Surrogate-model predictions

Calculations on the Lu_{Hf}–Cᵢ pair in monoclinic hafnia with ML-predicted HSE06 (remark: shallow levels aren't counted) yield a transition level above valence band (-2/-3) of 3.91 eV.
Calculations on the Ga_{Zr}–Hᵢ pair in monoclinic ordered Hf₀.₅Zr₀.₅O₂ in Pc, monoclinic (atomically ordered alloy) with estimated HSE06 (remark: shallow levels aren't counted) yield a transition level above valence band (+1/0) of 0.58 eV.
With surrogate HSE06, we obtain for N on O's site next to O on Zr's site in monoclinic ZrO2 in P21/c (remark: shallow levels aren't counted) a transition level above valence band (-3/-4) of 4.61 eV.
Calculations on a vacancy of Si next to interstitial F in 3C-SiC in F-43m with ML-HSE06 (remark: shallow levels aren't counted) yield a transition level above valence band (+1/0) of 0.5 eV.
With ML-estimated HSE06, we obtain for the Sr_{Si}–Zn_{Si} pair in silicon (remark: shallow levels aren't counted) a transition level above valence band (0/-1) of 0.85 eV.
With surrogate HSE06, we obtain for the I_{N}–O_{N} pair in h-boron nitride (remark: shallow levels aren't counted) a transition level above valence band (0/-1) of 4.94 eV.
Calculations on the Ge_{Si}–Sr_{Si} pair in sinoite (disilicon dinitride oxide) with ML-HSE06 (remark: shallow levels aren't counted) yield a transition level above valence band (+2/+1) of 0.2 eV.
Calculations on a substitutional Co atom paired with a substitutional vanadium atom in cubic carbon in Fd-3m, cubic with ML-predicted HSE06 (remark: shallow levels aren't counted) yield a transition level above valence band (+2/+1) of 0.37 eV.